Neural-network predictions for known or invented materials:

| formula | method | remark | work of separation (WoS) [J m-2] |
|---|---|---|---|
| Pca21 Bi2MoO6(100) on Fm-3m ZrO2(111) | ML-r2SCAN+rVV10 | this method failed a lab check | 1.39 |
| Cmcm Nb2B3(010) on P-31m Li2ZrF6(10-11) | ML-r2SCAN+rVV10 | this method failed a lab check | 0.94 |
| R-3m BaGeF6(11-20) on Pnma BaCeO3(001) | ML-r2SCAN+rVV10 | this method failed a lab check | 0.88 |
| P4/mbm Mo3B2(110) on Fm-3m LaSe(100) | ML-r2SCAN+rVV10 | this method failed a lab check | 2.32 |